Machine-learning estimates, not calculations

4H-SiC [P63mc], Ga occupying one C site next to the Pd-on-C substitution
functional: estimated HSE06
remark: shallow levels aren't counted
E(0/-1) − E_VBM: 1.78 eV

AlN, Te_N with a neighbouring V_N, q = +2, wurtzite
functional: estimated r2SCAN
hopping barrier for long-range diffusion: 4.86 eV

β-Si3N4, Ti occupying one Si site in the first coordination shell of the Zr_Si substitutional defect
functional: ML-predicted HSE06
remark: shallow levels aren't counted
CBM-referenced depth of ε(0/-1): 2.3 eV

monoclinic HfO2, Fe on Hf's site next to Ta on Hf's site
functional: surrogate HSE06
remark: shallow levels aren't counted
0/-1 level below the conduction band minimum: 2.61 eV

fluorite CaF2, nearest-neighbor pair of a Ca interstitial and Ga in place of one Ca atom
functional: surrogate HSE06
remark: shallow levels aren't counted
+3/+1 level relative to the VBM: 5.98 eV

rutile SnO2, one Li atom in place of a host Sn atom adjacent to Fe at an interstitial site
functional: ML-HSE06
remark: shallow levels aren't counted
transition level above valence band (+1/0): 1.41 eV

rhombohedral perovskite LaAlO3, Ga on Al's site next to Na on Al's site
functional: estimated HSE06
pair binding energy at total charge +1: 0.16 eV

GeO2, As_i, q = +5, rutile
functional: ML-predicted r2SCAN
migration energy: 1.31 eV

anatase TiO2, nearest-neighbour configuration of the Cl_i defect and S on the O sublattice
functional: ML-predicted HSE06
remark: shallow levels aren't counted
0/-1 level, VBM-referenced: 3.26 eV

AlAs, interstitially diffusing Ni [+1], zinc-blende
functional: ML-predicted r2SCAN
migration barrier: 0.35 eV

hexagonal La2O3 [P-3m1], Al_La-Se_O complex
functional: estimated HSE06
energy gain upon Al_La(0) + Se_O(0) → Al_La–Se_O(0): 1.02 eV

Hf0.5Zr0.5O2 in hafnia's polar orthorhombic form, with Hf and Zr in alternate (001) planes, H interstitial beside B replacing a Zr atom
functional: ML-estimated HSE06
Fermi-level-dependent binding energy at the conduction band's bottom: 0.34 eV

α-Al2O3, extra F atom between lattice sites and Mn substituting for Al side by side
functional: surrogate HSE06
binding energy associated with Mn_Al(+1) + F_i(-1) → Mn_Al–F_i(0): 1.2 eV

diamond cubic Si [Fd-3m], nearest-neighbor pair of Se substituting for Si and a Ga_Si substitution
functional: ML-predicted HSE06
remark: shallow levels aren't counted
+1/0 level relative to the VBM: 0.97 eV

crystalline InGaZnO4, with Ga and Zn ordered in rows, nearest-neighbor pair of Sc at an In site and a Mg_Ga substitution
functional: ML-predicted HSE06
binding energy of the complex formed via Mg_Ga(0) + Sc_In(0) → Mg_Ga–Sc_In(0): 0.09 eV

wurtzite GaN, Cr on interstitial sites with charge +4
functional: estimated HSE06
migration barrier: 1.87 eV

BN [F-43m], complex of silver at a boron site and a titanium atom occupying a boron site
functional: ML-HSE06
binding energy associated with Ag_B(0) + Ti_B(+1) → Ag_B–Ti_B(+1): 0.84 eV

zinc-blende GaAs [F-43m], nearest-neighbour pair of substitutional F on the As site and interstitial Li
functional: ML-HSE06
association energy for F_As(-2) + Li_i(+1) → F_As–Li_i(-1): 1.35 eV

wurtzite BeO, Ru interstitial with charge +3
functional: estimated r2SCAN
rate-limiting migration barrier: 2.26 eV

cubic In2O3, W replacing an In atom beside a Na atom occupying an In site
functional: ML-HSE06
remark: shallow levels aren't counted
+2/+1 ionization level above the VBM: 0.23 eV

bixbyite Y2O3, substitutional lanthanum on the yttrium sublattice paired with zirconium in place of one yttrium atom
functional: ML-estimated HSE06
complex binding energy for total charge -1: 0.18 eV

monoclinic ZrO2, single P atom replacing O and Ge substituting for Zr side by side
functional: ML-estimated HSE06
binding energy for E_F pinned at the host's own trapped hole's level: 1.06 eV

C [Fd-3m], one Be atom in place of a host C atom and Be on the C sublattice side by side
functional: ML-predicted HSE06
remark: shallow levels aren't counted
CBM-referenced depth of ε(+1/0): 5.1 eV

α-quartz SiO2 [P3221], As on the Si sublattice in the first coordination shell of the Fe_i defect
functional: surrogate HSE06
fixed-charge binding energy for As_Si(+1) + Fe_i(+2) → As_Si–Fe_i(+3): -2.31 eV

CuAu-I ordered InGaAs2 [P-4m2], N_As substitutional defect and Al on the In sublattice side by side, an ordered alloy
functional: surrogate HSE06
stabilization energy of the pair in Al_In(0) + N_As(0) → Al_In–N_As(0): -0.03 eV

2H-WSe2, W vacancy beside Hf in place of one W atom
functional: ML-estimated HSE06
remark: shallow levels aren't counted
transition level below conduction band (0/-1): 1.26 eV

TiN, In_N-V_N pair, rock-salt
functional: ML-r2SCAN
migration energy: 3.84 eV

germanium, Te on Ge's site next to Te on Ge's site
functional: ML-estimated HSE06
binding energy (Fermi level at the valence band's top): -1.63 eV

HfSiO4 [I41/amd], 0 state of interstitial Ar, zircon-type
functional: ML-r2SCAN
diffusion barrier: 0.17 eV

wurtzite ZnO [P63mc], Ge_Zn-Cl_i pair
functional: ML-estimated HSE06
binding energy with the Fermi level at the conduction band's bottom: 0.5 eV

zinc-blende InP, single H interstitial as a nearest neighbour of As substituting for In
functional: surrogate HSE06
complex binding energy, As_In(0) + H_i(+1) → As_In–H_i(+1): 1.25 eV

zinc-blende ZnS, complex of substitutional Mg on the Zn site and W occupying one Zn site at nearest-neighbour separation
functional: ML-HSE06
remark: shallow levels aren't counted
transition level above valence band (+2/+1): 1.58 eV